Surrogate-model predictions

tetragonal Zr2Si (001) on rhombohedral NiS (02-21) by estimated r2SCAN+rVV10 -> ideal work of separation 4.21 J/m²
Ce (111) on a B-terminated ScB2 (11−21) substrate by estimated r2SCAN+rVV10 (remark: this method has passed no lab check, and failed one on pairs that react) -> ideal work of separation 4.02 J/m²
tetragonal Cu2WS4 (001) on tetragonal SrMoO4 (001) by estimated r2SCAN+rVV10 -> ideal work of separation 0.4 J/m²
rhombohedral Y2C (0001) on TiO2 (101) (P4_2/mnm) by estimated r2SCAN+rVV10 (remark: this method failed a lab check: work of separation) -> ideal work of separation 2.9 J/m²
cubic Al (111) on cubic Ag (100) by estimated r2SCAN+rVV10 -> ideal work of separation 1.97 J/m²
Pbam Ru5Si3(110) on P63/mmc MnSb(10-10) by estimated r2SCAN+rVV10 -> ideal work of separation 2.97 J/m²
hexagonal Zr (10-11) on cubic Pt (100) by estimated r2SCAN+rVV10 -> ideal work of separation 6.31 J/m²
monoclinic TaSb2 (001) on cubic Li (110) by estimated r2SCAN+rVV10 -> ideal work of separation 2.19 J/m²
hexagonal NbGe2 (0001) on monoclinic Pt3Si (11-1) by estimated r2SCAN+rVV10 -> ideal work of separation 3.3 J/m²
La(111) on YSi(111) (CrB structure) by estimated r2SCAN+rVV10 (remark: this method has passed no lab check, and failed one on pairs that react) -> ideal work of separation 1.96 J/m²
P63/mcm Zr5Si3(10-10) on P4/mmm MnPd(101) by estimated r2SCAN+rVV10 -> ideal work of separation 3.48 J/m²
hexagonal YGa2 (11-20) on orthorhombic Cu2GeTe3 (010) by estimated r2SCAN+rVV10 -> ideal work of separation 1.36 J/m²
cubic GaAs (100) on orthorhombic LaAsTe (001) by estimated r2SCAN+rVV10 -> ideal work of separation 0.87 J/m²
cubic HoRh (100) on cubic RbCl (100) by estimated r2SCAN+rVV10 (remark: this method failed a lab check: work of separation) -> ideal work of separation 0.49 J/m²
AgMg (110) on a Sc-terminated ScB2 (11−21) substrate by estimated r2SCAN+rVV10 (remark: this method has passed no lab check, and failed one on pairs that react) -> ideal work of separation 1.56 J/m²
Pb(111) on VB(111) (CrB structure) by estimated r2SCAN+rVV10 (remark: this method has passed no lab check, and failed one on pairs that react) -> ideal work of separation 1.72 J/m²
tetragonal NbAs (101) on hexagonal Be (10-11) by estimated r2SCAN+rVV10 -> ideal work of separation 2.79 J/m²
cubic TiTc (111) on hexagonal Ti (10-10) by estimated r2SCAN+rVV10 -> ideal work of separation 5.61 J/m²
rhombohedral RbDyS2 (0001) on tetragonal Ca4As2O (101) by estimated r2SCAN+rVV10 -> ideal work of separation 0.64 J/m²
monoclinic Sr2B2O5 (001) on cubic Dy2O3 (110) by estimated r2SCAN+rVV10 -> ideal work of separation 2.05 J/m²
Fd-3m LaRh2(111) on I4/mmm Sr2ZnN2(001) by estimated r2SCAN+rVV10 (remark: this method failed a lab check: work of separation) -> ideal work of separation 1.49 J/m²
tetragonal HfH2 (112) on hexagonal YSi2 (10-10) by estimated r2SCAN+rVV10 -> ideal work of separation 1.97 J/m²
orthorhombic SrRuO3 (010) on monoclinic InGa3N4 (010) [wurtzite (11-20)] by estimated r2SCAN+rVV10 (remark: this method failed a lab check: work of separation) -> ideal work of separation 2.78 J/m²
R-3m PdCoO2(0001) on P63/mmc Li3P(0001) by estimated r2SCAN+rVV10 (remark: this method failed a lab check: work of separation) -> ideal work of separation 2.61 J/m²
cubic Co2FeAl (100) on orthorhombic YGe (001) by estimated r2SCAN+rVV10 -> ideal work of separation 3.03 J/m²
hexagonal MoP (0001) on rhombohedral BaTiO3 (11-20) by estimated r2SCAN+rVV10 (remark: this method failed a lab check: work of separation) -> ideal work of separation 1.86 J/m²
orthorhombic Nb2B3 (010) on cubic NbC (100) by estimated r2SCAN+rVV10 -> ideal work of separation 5.17 J/m²
orthorhombic Cu3Al (100) on tetragonal BaS3 (100) by estimated r2SCAN+rVV10 (remark: this method failed a lab check: work of separation) -> ideal work of separation 1.54 J/m²
monoclinic Co2Al9 (011) on hexagonal Mo2GaC (0001) by estimated r2SCAN+rVV10 -> ideal work of separation 4.31 J/m²
tetragonal CoGa3 (001) on cubic SrTiO3 (100) by estimated r2SCAN+rVV10 (remark: this method failed a lab check: work of separation) -> ideal work of separation 1.35 J/m²
Pm-3m TmTl(100) on Fm-3m Cu(100) by estimated r2SCAN+rVV10 -> ideal work of separation 3 J/m²
hexagonal TaSi2 (10-11) on trigonal MgBe2N2 (0001) by estimated r2SCAN+rVV10 (remark: this method failed a lab check: work of separation) -> ideal work of separation 1.06 J/m²